Machine-learning estimates, not calculations

Compound	Theory	Ideal work of separation [J m⁻²]
cubic cobalt disilicide (111) grown on tetragonal molybdenum disilicide (001)	surrogate r2SCAN+rVV10	3